## ZnGa2SnP4 [Pmn21], (110) surface, from the bulk band edges
ML-HSE06 results
ionization potential: 5.51 eV

## C<sub>15</sub>H<sub>13</sub>BrO<sub>5</sub>S(001) surface [P-1], from the bulk band edges
ML-HSE06 results
ionization potential: 6.04 eV